Rough figures, taken from calculations and perturbed at random

When a fluorine dopant on an oxygen site neighboring a silicon vacancy (FO–VSi) in alpha-quartz SiO2 is calculated with approximate HSE06, the binding energy (positive if they attract) (F_O(+1) + v_Si(0) → F_O–v_Si(+1)) is 3.23 eV.
We ran approximate HSE06 on a magnesium dopant on a hafnium site neighboring a nitrogen dopant on an oxygen site (MgHf–NO) in m-HfO2 (remark: Mg_Hf–N_O(+3) has rearranged away from the named sites) and found that its transition level below conduction band (+3/+2) is 4.46 eV.
When a nitrogen dopant on an oxygen site neighboring an oxygen vacancy (NO–VO) in alpha-SnO (P4/nmm, #129) is calculated with approximate HSE06, the binding energy (positive if they attract) (N_O(-1) + v_O(+2) → N_O–v_O(+1)) is 0.58 eV.
We ran approximate HSE06 on a fluorine dopant on an oxygen site neighboring the oxygen self-interstitial (F_O–O_i) in alpha-Al2O3 (R-3c, #167) (remark: the host may rearrange around F_O–O_i(+2)) and found that its binding energy (positive if they attract) (F_O(+1) + O_i(+1) → F_O–O_i(+2)) is 0.44 eV.
When O on S's site next to Re on Mo's site in 2H-MoS2 (P63/mmc) is calculated with approximate HSE06 (remark: the donor level of Re_Mo is probably too deep), the binding energy (positive if they attract) (between neutral defects) is -0.58 eV.
We ran approximate HSE06 on a fluorine dopant on an oxygen site neighboring a zirconium dopant on a lanthanum site (FO–ZrLa) in hexagonal La2O3 and found that its transition level above valence band (+1/0) is 4.52 eV.
When interstitial tin (Sn_i) diffusion in diamond-cubic Si (Fd-3m, #227) (q = +2) is calculated with approximate r²SCAN, the migration barrier (in all three dimensions) is 1.46 eV.
We ran approximate r²SCAN on the lanthanum–vacancy pair moving on the indium sublattice in bixbyite In2O3 (Ia-3, #206) (q = -3) and found that its migration barrier (in all three dimensions) is 2.71 eV.
When a sulfur dopant on an arsenic site neighboring a tellurium dopant on an arsenic site (SAs–TeAs) in zinc blende GaAs (F-43m, #216) is calculated with approximate HSE06 (remark: the host may rearrange around S_As–Te_As(0)), the binding energy (positive if they attract) (S_As(+1) + Te_As(+1) + 2 e⁻ → S_As–Te_As(0)) is 0.11 eV.
We ran approximate HSE06 on Ti on Al's site next to interstitial H in wurtzite AlN (P63mc) and found that its transition level below conduction band (-1/-2) is -0.23 eV.
When a lanthanum dopant on a hafnium site neighboring a lanthanum dopant on a hafnium site (LaHf–LaHf) in monoclinic Hf1 O4 Zr1 (Pc, #7) (ordered alloy) is calculated with approximate HSE06 (remark: the host may rearrange around La_Hf–La_Hf(+2); La_Hf–La_Hf can rearrange into a lower defect; the host may rearrange around La_Hf(+1)), the binding energy (positive if they attract) (La_Hf(+1) + La_Hf(+1) → La_Hf–La_Hf(+2)) is 0.03 eV.
We ran approximate HSE06 on Al on Ga's site next to As on N's site in wurtzite GaN (P63mc) and found that its binding energy (positive if they attract) (Al_Ga(0) + As_N(0) → Al_Ga–As_N(0)) is -0.25 eV.